Estimates for ideal, clean interfaces

cubic HoTl(100) deposited on orthorhombic BaCO3(001) by ML-predicted r2SCAN+rVV10 (remark: this method failed a lab check: work of separation) -> interface separation energy 1.34 J m⁻²